Output of a DFT surrogate for materials that may not exist (not simulated directly):

crystal & space group & case & theory & CBM depth below vacuum [eV] \\
\hline
Al2 As3 N1 Sr3(10-10) slab & P6_3mc, #186 & from the bulk band edges & ML-HSE & 1.6 \\